Read every value below as a machine-learned estimate of what the stated method would give, not as a calculation or measurement. Some random noise has been added.

This section concerns S on the Si sublattice at the buried interface of NiSi (MnP type)-covered SiGe(110) (remark: an idealized interface), whose minimum segregation energy (interface minus semiconductor interior, at the most favourable site) in surrogate r2SCAN is -2.4 eV.
Evaluating the segregation energy (best interface site versus semiconductor bulk, negative values favour pile-up) for one Mo atom in an interstitial position at the ZrGe2/SiGe(110) interface (remark: an idealized interface) with surrogate r2SCAN gives -1.73 eV.
Surrogate r2SCAN puts the segregation energy per dopant atom for N occupying one Si site at the interface of LaGe on SiGe(001) (remark: an idealized interface) at about -1.6 eV.
This section concerns one Co atom in an interstitial position at an interface site in the CoSi2 (fluorite type)/Si(111) stack (remark: an idealized interface), whose segregation energy (best interface site versus semiconductor bulk, negative values favour pile-up) in surrogate r2SCAN is about -2.51 eV.
Here the interfacial dopant segregation energy for a substitutional In atom at the VIr3 (relaxed from COD 1538096)/Ge(001) interface (remark: an idealized interface) is given by surrogate r2SCAN as about -1.02 eV.
In the surrogate r2SCAN description of the H interstitial where ScSn2 meets Si(110) (remark: an idealized interface), the bulk-to-interface transfer energy (dopant energy at the best interface site minus that in the semiconductor) is -1.41 eV.
The predicted interface segregation energy (lowest-energy interface site minus semiconductor bulk site) for ScRu on Si(001) with a single N interstitial at the interface (remark: an idealized interface), using surrogate r2SCAN, is -1.7 eV.
Surrogate r2SCAN predicts the interface segregation energy (lowest-energy interface site minus semiconductor bulk site) for a single Na interstitial located at the Si(111)/Pt2Sn3 boundary (remark: an idealized interface) to be about -1.6 eV.
